Machine-learning estimates, not calculations

## TiB₂(0001) (P6/mmm) on a HfB₂(0001) (P6/mmm) substrate
ML-r2SCAN+rVV10 results
work of separation: 8.71 J/m²

## F-43m BP(110) on Pnma CaSnO3(100)
ML-r2SCAN+rVV10 results
work of separation: 2.38 J/m²

## Nb₃B₂(111) (P4/mbm) on an YRh₂(111) (Fd-3m) substrate
ML-r2SCAN+rVV10 results
work of separation: 3.88 J/m²

## PtSe₂(0001) (P-3m1) on a ThNi₂(0001) (P6/mmm) substrate
ML-r2SCAN+rVV10 results
work of separation: 1.9 J/m²

## Pm-3m ScAl3(100) on Fm-3m PrH2(111)
ML-r2SCAN+rVV10 results
work of separation: 1.48 J/m²

## Cu(111) (Fm-3m) on a ScAlO₃(110) (Pnma) substrate
ML-r2SCAN+rVV10 results
remark: this method failed a lab check: work of separation
work of separation: 1.02 J/m²

## TaIr₃(100) (Pm-3m) on a WN(10-12) (P-6m2) substrate
ML-r2SCAN+rVV10 results
work of separation: 6.07 J/m²

## Pd(110) (Fm-3m) on a K₂PtCl₆(100) (Fm-3m) substrate
ML-r2SCAN+rVV10 results
remark: this method failed a lab check: work of separation
work of separation: 0.55 J/m²

## BaZrO₃(110) (Pm-3m) on a LaOCl(001) (P4/nmm) substrate
ML-r2SCAN+rVV10 results
work of separation: 0.56 J/m²

## TbHg(111) (Pm-3m) on a CoGa(111) (Pm-3m) substrate
ML-r2SCAN+rVV10 results
work of separation: 3.33 J/m²

## Pnma NiSi(001) on Fm-3m Co2MnGe(111)
ML-r2SCAN+rVV10 results
work of separation: 4.26 J/m²

## SrGa₄(103) (I4/mmm) on a MgGeAs₂(110) (I-42d) substrate
ML-r2SCAN+rVV10 results
remark: this method failed a lab check: work of separation
work of separation: 1 J/m²

## HfMo₂(110) (Fd-3m) on a Ho(10-10) (P6₃/mmc) substrate
ML-r2SCAN+rVV10 results
work of separation: 3.64 J/m²

## P6/mmm CoSn(10-10) on I-42m Ag2BaGeS4(100)
ML-r2SCAN+rVV10 results
remark: this method failed a lab check: work of separation
work of separation: 1.36 J/m²

## NiSi(001) (Pnma) on a KBr(100) (Fm-3m) substrate
ML-r2SCAN+rVV10 results
remark: this method failed a lab check: work of separation
work of separation: 0.42 J/m²

## Fm-3m Al(111) on Fm-3m PbF2(111)
ML-r2SCAN+rVV10 results
remark: this method failed a lab check: work of separation
work of separation: 0.8 J/m²

## Zr(10-10) (P6₃/mmc) on a Pd₅B₂(100) (C2/c) substrate
ML-r2SCAN+rVV10 results
work of separation: 4.66 J/m²

## Pb(111) coating on baddeleyite-type ZrO₂(001)
ML-r2SCAN+rVV10 results
remark: this method failed a lab check: a work of adhesion's change between two substrates
work of separation: 0.47 J/m²

## CuAl₂(211) (I4/mcm) on a ThRh₃(111) (Pm-3m) substrate
ML-r2SCAN+rVV10 results
work of separation: 3.84 J/m²

## TiSi₂(021) (Cmcm) on a LuPd(110) (Pm-3m) substrate
ML-r2SCAN+rVV10 results
work of separation: 2.8 J/m²

## Cu(001) on PbO(001) (litharge structure)
ML-r2SCAN+rVV10 results
remark: this method failed a lab check: a work of adhesion's change between two substrates
work of separation: 0.85 J/m²

## Pm-3m SrMg(110) on Fm-3m K2S(110)
ML-r2SCAN+rVV10 results
remark: this method failed a lab check: work of separation
work of separation: 0.53 J/m²

## Cmcm TiSi2(010) on P63/mmc Tm(0001)
ML-r2SCAN+rVV10 results
work of separation: 3.7 J/m²

## TiGa₃(112) (I4/mmm) on a CoSn(10-10) (P6/mmm) substrate
ML-r2SCAN+rVV10 results
work of separation: 2.62 J/m²